Machine-learning estimates, not calculations

ML-predicted r²SCAN+rVV10 run on hexagonal Tc (10-10) on orthorhombic SrSi6N8 (110) (remark: this method failed a lab check: work of separation) finished: work of separation per unit area = 4.04 J/m^2
ML-predicted r²SCAN+rVV10 run on tetragonal LaOF (100) on cubic SrTiO3 (100) finished: work of separation per unit area = 2 J/m^2
ML-predicted r²SCAN+rVV10 run on Pnma Cr3C2(001) on Pbcn Rh2O3(001) (remark: this method failed a lab check: work of separation) finished: work of separation per unit area = 4.36 J/m^2
ML-predicted r²SCAN+rVV10 run on orthorhombic RuSb2 (010) on monoclinic LaNbO4 (110) finished: work of separation per unit area = 0.48 J/m^2
ML-predicted r²SCAN+rVV10 run on rhombohedral LaCuO3 (10-14) on cubic NbN (100) finished: work of separation per unit area = 4.66 J/m^2
ML-predicted r²SCAN+rVV10 run on rhombohedral RbDyO2 (0001) on trigonal Se (10-10) finished: work of separation per unit area = 0.5 J/m^2
ML-predicted r²SCAN+rVV10 run on tetragonal Mo3B2 (100) on cubic K2Te (110) (remark: this method failed a lab check: work of separation) finished: work of separation per unit area = 1.23 J/m^2
ML-predicted r²SCAN+rVV10 run on orthorhombic ZrSi2 (010) on rhombohedral CaUO4 (01-12) (remark: this method failed a lab check: work of separation) finished: work of separation per unit area = 2.26 J/m^2
ML-predicted r²SCAN+rVV10 run on R3m NiS(11-20) on Fd-3m Lu2Ti2O7(110) (remark: this method failed a lab check: work of separation) finished: work of separation per unit area = 0.6 J/m^2
ML-predicted r²SCAN+rVV10 run on Ti(0001) on Ga2O3(0001) (corundum structure) (remark: this method failed a lab check: a work of adhesion's change between two substrates) finished: interface separation energy = 3 J/m^2
ML-predicted r²SCAN+rVV10 run on P21/m Nb2Se3(10-1) on R-3c AlF3(11-20) (remark: this method failed a lab check: work of separation) finished: work of separation per unit area = 0.44 J/m^2
ML-predicted r²SCAN+rVV10 run on hexagonal SrPd5 (0001) on TiSi2 (001) [Fddd] finished: work of separation per unit area = 4.28 J/m^2